ML estimates for known or invented materials.

Calculations on a film of trigonal germanium dioxide (101̄1) on lutetium pyrosilicate (110) with ML-r²SCAN+rVV10 (remark: this method failed a lab check) yield a work of separation of 1.75 J/m².
Calculations on the (100) surface of Ra₂Ir₃O₈ (C2/m) with ML-RPBE yield an adsorption energy of OH by RPBE of 0.13 eV.
Calculations on NiTaO₄ (C2/c) with ML-HSE06 yield an estimated band gap of 2.10 eV.
Calculations on the (001) surface of Zr₄TaC₅ (I4/m) with ML-r2SCAN yield a surface energy of 1.65 J/m².
With ML-r2SCAN, we obtain for In dissolved in Co (hcp) at 750 K a free energy of segregation to grain boundaries of -0.59 eV.
Calculations on MgSi₂Se₅ (Pmma) with ML-r2SCAN yield an electronic permittivity by r2SCAN of 5.05.
Calculations on the (101̄) surface of Sr₃CaY₂MgZr₅O₁₈ (P2₁/m) with ML-r2SCAN yield a surface energy of 1.25 J/m².
Calculations on the Ge₁₋ₓSnₓ (x = 0.03125)–silicon heterointerface on Si₀.₂₅Ge₀.₇₅(110) with ML-HSE06+SOC (remark: this method failed a lab check) yield a hole barrier from the first layer into the second of 0.78 eV.
Calculations on Ti₃NbCu₂ (P4mm) with ML-r2SCAN yield a formation energy of -0.06 eV per atom.
With ML-r2SCAN, we obtain for MnPtB (Pnma) a formation energy of -0.40 eV per atom.
Calculations on C₉H₁₂Cl₂AgO₄ (P1̄) with ML-r²SCAN+rVV10 yield a hole mass of 7.5 m_e.
Calculations on La(Sr) in ordered SrHf₀.₅Ti₀.₅O₃ (Fm3̄m) with ML-r²SCAN with HSE06 band edges (remark: further charges may be stable) yield a transition level above valence band (+1/0) of 3.89 eV.
With ML-r2SCAN, we obtain for the (101̄1) surface of LuAl₃C₃ (P6₃/mmc) an ionization energy of 4.01 eV.
With ML-r2SCAN, we obtain for BiScSi₂O₈ (P4₂/mmc) an estimated band gap of 0.75 eV.
Calculations on the (112̄9) surface of K₃Cr₃SiGe₂Se₆S₆ (R3) with ML-r2SCAN yield a surface energy of 0.39 J/m².
Calculations on Oᵢ in ZnMoTeO₆ (P2₁2₁2) (growth conditions giving the lowest defect formation energy) with ML-r²SCAN+rVV10 with HSE06 band edges (remark: further charges may be stable) yield a formation energy with Fermi level in mid gap of 2.44 eV.